Estimates for ideal, clean interfaces

formula  method  remark  work of separation [J/m²]
tetragonal Pd₄S (100) on top of rhombohedral Al₄C₃ (0001)  estimated r²SCAN+rVV10  this method failed a lab check: work of separation  2.37
rhombohedral Ca₂AsI (101̄4) on top of cubic CuCl (110)  estimated r²SCAN+rVV10  -  0.57
tetragonal Mo₃B₂ (201) on top of hexagonal NbSe₂ (0001)  estimated r²SCAN+rVV10  -  1.74
hexagonal TaS₂ (0001) on top of trigonal La₂O₃ (0001)  estimated r²SCAN+rVV10  this method failed a lab check: work of separation  0.69
tetragonal W₅Si₃ (110) on top of tetragonal AlInP₂ (112) [zincblende (110)]  estimated r²SCAN+rVV10  this method failed a lab check: work of separation  2.44
tetragonal Cs₂HgO₂ (001) on top of anti-PbCl2-type Cs₂S (001)  estimated r²SCAN+rVV10  -  0.35
Au(001) on SrO(110) (rock salt structure)  estimated r²SCAN+rVV10  this method failed a lab check: a work of adhesion's change between two substrates  1.16
Sc(0001) on ZrO2(101) (tetragonal zirconia structure)  estimated r²SCAN+rVV10  this method failed a lab check: a work of adhesion's change between two substrates  2.3
Ba(110) on TiC(001) (rock salt structure)  estimated r²SCAN+rVV10  this method has passed no lab check, and failed one on pairs that react  1.38
L12 CuAu₃ (100) on top of cubic InP (110)  estimated r²SCAN+rVV10  this method failed a lab check: work of separation  1.75
tetragonal CoPt (001) on top of orthorhombic K₂PtS₂ (011)  estimated r²SCAN+rVV10  this method failed a lab check: work of separation  1.31
trigonal PtSe₂ (0001) on top of monoclinic Ir₄Si₅ (100)  estimated r²SCAN+rVV10  -  1.08
La₂SiO₅ (1̄01)–NiAl (110) interface  estimated r²SCAN+rVV10  this method failed a lab check: a work of adhesion's change between two substrates  1.25
LiGaO₂ (100)–CuZn (110) interface  estimated r²SCAN+rVV10  this method failed a lab check: a work of adhesion's change between two substrates  1.59
tetragonal HfO₂ (101) on top of chalcopyrite CaGeN₂ (110)  estimated r²SCAN+rVV10  -  1.38
I4/mmm VNi3(112) on P63mc AlN(10-10)  estimated r²SCAN+rVV10  this method failed a lab check: work of separation  3.17
rhombohedral CdCl₂ (0001) on top of monoclinic BiVO₄ (110)  estimated r²SCAN+rVV10  -  0.25
Ag(001) on Ti-ended Ti2GaC(0001) (211 MAX structure)  estimated r²SCAN+rVV10  this method has passed no lab check, and failed one on pairs that react  3.32
hexagonal BaAg₅ (0001) on top of trigonal TiTe₂ (0001)  estimated r²SCAN+rVV10  -  1.04
Ir(001) on Sr-ended SrMoO3(001) (cubic perovskite structure)  estimated r²SCAN+rVV10  this method has passed no lab check, and failed one on pairs that react  1.83
P4/nmm CaHCl(001) on Pnma BiCuS2(001)  estimated r²SCAN+rVV10  -  0.29
fcc Cu (100) on top of chalcopyrite-type CuPN₂ (110)  estimated r²SCAN+rVV10  this method failed a lab check: work of separation  2.09
cubic NiAl (110) on top of orthorhombic LaScO₃ (001)  estimated r²SCAN+rVV10  this method failed a lab check: work of separation  1.59
bcc W (100) on top of cubic V₃Si (110)  estimated r²SCAN+rVV10  -  5.84